These calculated values have been blurred a little, so none is exact

approximate HSE06 run on diamond cubic Si [Fd-3m], Sn at a site normally held by Si and In on the Si sublattice on neighbouring sites finished: charge-neutral pair binding energy = -0.3 eV
approximate HSE06 run on HfZrO4 [Pc], Ga on Hf's site next to Ga on Hf's site, an ordered alloy (remark: the host may rearrange around Ga_Hf–Ga_Hf(0)) finished: binding energy of the 0 complex = 1.89 eV
approximate HSE06 run on monoclinic Ga2O3, Cl on O's site next to Si on Ga's site finished: binding energy for E_F pinned at the host's own trapped hole's level = -1.32 eV
approximate HSE06 run on β-Si3N4, nearest-neighbor pair of an O interstitial and Hf on the Si site finished: binding energy (positive if they attract) (Fermi level at the valence band's top) = 1.27 eV